crystal, symmetry, case, theory, remark, result
Ag2HgSiTeSe3, Cm, -, ML-HSE06 + SOC, -, hole mass 0.63 m_0
Ba2Mn2OSe2F2, I4/mmm, "Ba migration by the vacancy mechanism, charge: 2, path: the easiest", ML-HSE06 on a learned potential's paths, -, migration energy barrier 1.65 eV
ML SnSe supported on Nb(110), -, -, ML-r2SCAN+rVV10 with HSE06 band edges, this method failed a lab check, φBn 0.73 eV
Sr2Mg12Al5, R-3m, "Al_Mg + Mg_Al antisite pair, charge: 0", ML-DFT-r2SCAN, -, energy required to interchange two atoms on nearby lattice sites 0.01 eV